Estimated by a model fitted to DFT

[estimated r2SCAN+rVV10] cubic PbTe(100) on top of cubic MgSe2(100): work of separation = 0.66 J/m²
[estimated r2SCAN+rVV10] P63/mmc Nb4AlC3(0001) on Pa-3 SrN2O6(111) (remark: this method failed a lab check: work of separation): work of separation = 4.27 J/m²
[estimated r2SCAN+rVV10] Fm-3m GeTe(111) on I222 Ag2BaSnSe4(010): work of separation = 0.47 J/m²
[estimated r2SCAN+rVV10] trigonal MgCl2(0001) on top of orthorhombic Ba3P4(100): work of separation = 0.18 J/m²
[estimated r2SCAN+rVV10] orthorhombic Co2Si(100) on top of fcc Pd(111): work of separation = 4.21 J/m²
[estimated r2SCAN+rVV10] orthorhombic CoB(210) on top of fcc Au(110): work of separation = 2.7 J/m²
[estimated r2SCAN+rVV10] Cmc21 K2S3(010) on P4/nmm WO3(001): work of separation = 0.61 J/m²
[estimated r2SCAN+rVV10] hexagonal Pt2Si3(10-10) on top of Td-TaIrTe4(001): work of separation = 0.65 J/m²
[estimated r2SCAN+rVV10] Pm-3m NbIr3(111) on P4/nmm ThOS(001) (remark: this method failed a lab check: work of separation): work of separation = 1.98 J/m²
[estimated r2SCAN+rVV10] cubic CsBr(110) on top of monoclinic BaBiO3(10-1): work of separation = 0.57 J/m²
[estimated r2SCAN+rVV10] hexagonal Ta4AlC3(0001) on top of orthorhombic Bi2SiO5(110) (remark: this method failed a lab check: work of separation): work of separation = 2.53 J/m²
[estimated r2SCAN+rVV10] I4/mmm La2BiO2(101) on R-3m RbHoSe2(10-14) (remark: this method failed a lab check: work of separation): work of separation = 0.78 J/m²
[estimated r2SCAN+rVV10] rhombohedral MoB2(10-14) on top of anti-ThCr2Si2-type Gd2BiO2(103): work of separation = 1.77 J/m²
[estimated r2SCAN+rVV10] P4/mbm V3B2(201) on Fm-3m NaBr(110) (remark: this method failed a lab check: work of separation): work of separation = 0.9 J/m²
[estimated r2SCAN+rVV10] rhombohedral InF3(11-20) on top of rhombohedral MgAl2Se4(0001): work of separation = 0.3 J/m²
[estimated r2SCAN+rVV10] P63/mmc NiAs(10-10) on Fm-3m Co2FeAl(110): work of separation = 2.49 J/m²